formula	space group	case	method	remark	result
rhombohedral lithium metathioborate (LiBS<sub>2</sub>)	No. 167	-	ML-DFT-r2SCAN	-	m<sub>h</sub>* 1.1 m_e
(101) tetragonal intermetallic TiPd surface	No. 123	-	ML-BEEF-vdW, on RPBE's structures	-	ΔE<sub>ads</sub> of H* (DFT, BEEF-vdW) -0.7 eV
single-layer HfSe<sub>2</sub> contacted by Ni(111)	-	-	ML-r²SCAN+rVV10	-	unrelaxed work of adhesion 1.1 J m⁻²
Al(001) coating on trigonal boria-type B<sub>2</sub>O<sub>3</sub>(01−11)	-	-	ML-r²SCAN+rVV10	this method failed a lab check	interface separation energy 0.2 J m⁻²
tetragonal intermetallic RuIn<sub>3</sub>	No. 136	T = 300 K	ML-DFT-r2SCAN	-	isotopically pure lattice thermal conductivity 4 W m-1 K-1
TbTeAl2	Cmcm	-	ML-DFT-r2SCAN	-	bulk resistivity at room temperature 32 micro-ohm cm
ScH<sub>2</sub>/diamond(110) interface	-	-	ML-r²SCAN with HSE06 band edges	this method failed a lab check	n-type Schottky barrier height 4.3 eV
non-crystalline Si<sub>0.6</sub>Al<sub>0.31</sub>B<sub>0.09</sub>O<sub>x</sub>	-	-	ML-r²SCAN+rVV10	a learned potential made the glass	Young's modulus (Y) 72 GPa
orthorhombic Cd<sub>7</sub>Sr<sub>3</sub>Na<sub>4</sub>As<sub>6</sub>P<sub>2</sub>	No. 23	-	ML-r²SCAN+rVV10	-	compression modulus 47 GPa
β-Al0.25In0.25Ga1.5O3/β-Al0.5Ga1.5O3 on β-Al1.25In0.5Ga0.25O3(−201)	-	-	an ML model of a dielectric-dependent hybrid + SOC	this method failed a lab check	band offset VBM(first layer) − VBM(second layer) 0.1 eV
non-crystalline TeSnO<sub>x</sub> (Te:Sn = 58:42)	-	-	ML-DFT-r2SCAN	a learned potential made the glass	static relative permittivity 17
BaIr2Ga2	P4/nmm	-	ML-DFT-r2SCAN	-	formation energy per atom -0.5 eV per atom